| crystal | space group | system | method | ionization energy [eV] |
|---|---|---|---|---|
| Ca3WO6 (tricalcium tungstate) | C2/m | (1 1 1) surface, from the bulk band edges | ML-DFT (r2SCAN) | 6.26 |
| La3YO6(10-11) surface | R-3 | from the bulk band edges | ML-DFT (r2SCAN) | 4.60 |
| Y2O2Se | I4/mmm | (101) surface, from the bulk band edges | ML-hybrid DFT (HSE06) | 4.03 |
| MgAl2O4 (magnesium aluminium oxide) | Pnma | (1 0 0) surface, from the bulk band edges | ML-hybrid DFT (HSE06) | 6.59 |
| MgSr4Te5(1 0 0) surface | I-4m2 | from the bulk band edges | ML-r²SCAN+rVV10 | 4.82 |
| Y4Ti3O12(0 3 1) surface | P-1 | from the bulk band edges | ML-DFT (r2SCAN) | 6.61 |
| KZnGa3P4(0001) surface | P3m1 | from the bulk band edges | ML-DFT (r2SCAN) | 1.72 |
| KMgZn2GeAs(1 1 1) surface | C2/c | from the bulk band edges | ML-DFT (r2SCAN) | 3.02 |
| Y2Te3 (diyttrium tritelluride) | P2_1/m | (1 0 -1) surface, from the bulk band edges | ML-hybrid DFT (HSE06) | 5.48 |
| Si4H8K2Sb4NiO10(0 1 1) surface | P2_1/c | from the bulk band edges | ML-hybrid DFT (HSE06) | 5.26 |
| In2PoS4 | I4/m | (100) surface, from the bulk band edges | ML-r²SCAN+rVV10 | 6.44 |
| Al2NP(1 1 0) surface | I-42d | from the bulk band edges | ML-DFT (r2SCAN) | 5.78 |
| PdN2O2F4(0 0 1) surface | Cmce | from the bulk band edges | ML-DFT (r2SCAN) | 6.74 |
| Sr2BiTaO6(3 1 -1) surface | C2/m | from the bulk band edges | ML-hybrid DFT (HSE06) | 5.63 |
| TlSb3O9 | P21 | (10-2) surface, from the bulk band edges | ML-DFT (r2SCAN) | 8.01 |
| PCl7(1 1 1) surface | Pnma | from the bulk band edges | ML-hybrid DFT (HSE06) | 7.65 |
| BiIrS(2 1 0) surface | P2_13 | from the bulk band edges | ML-hybrid DFT (HSE06) | 5.08 |
| ordered Ga2GeSe0.5S0.5(1 1 4) surface | I-42d | from the bulk band edges | ML-r²SCAN+rVV10 | 5.14 |
| BiScO3 | Pna21 | (011) surface, from the bulk band edges | ML-DFT (r2SCAN) | 5.52 |
| Bi2O3 (bismuth sesquioxide) | R-3c | (10-11) surface, from the bulk band edges | ML-DFT (r2SCAN) | 4.89 |
| BaCdPF(1 1 2) surface | P4/nmm | from the bulk band edges | ML-hybrid DFT (HSE06) | 3.97 |
| Mg2CdSeS2(1 0 0) surface | Cmc2_1 | from the bulk band edges | ML-r²SCAN+rVV10 | 6.69 |
| Zn12Ti23GeO60(0 1 0) surface | Cm | from the bulk band edges | ML-hybrid DFT (HSE06) | 7.95 |
| CaMn3H3Br3O6 | Pnma | (001) surface, from the bulk band edges | ML-hybrid DFT (HSE06) | 6.59 |
| BaZrNb2O8(0001) surface | P-3m1 | from the bulk band edges | ML-hybrid DFT (HSE06) | 6.57 |
| K3La(PO4)2(1 0 0) surface | P2_1/m | from the bulk band edges | ML-DFT (r2SCAN) | 4.67 |
| Al2S3 (dialuminum trisulfide) | Pnma | (0 1 3) surface, from the bulk band edges | ML-hybrid DFT (HSE06) | 7.29 |
| SrSnGeO5(1 0 0) surface | C2/c | from the bulk band edges | ML-DFT (r2SCAN) | 7.02 |
| LaO(NO3) | Amm2 | (100) surface, from the bulk band edges | ML-hybrid DFT (HSE06) | 8.32 |
| SiZrO4(0 0 1) surface | I4_1/a | from the bulk band edges | ML-DFT (r2SCAN) | 7.92 |
| Mg8Nb7Al7Te6O41(0 1 0) surface | Cmcm | from the bulk band edges | ML-DFT (r2SCAN) | 5.19 |
| Ba3Ga2N4(2 2 -1) surface | C2/c | from the bulk band edges | ML-hybrid DFT (HSE06) | 2.57 |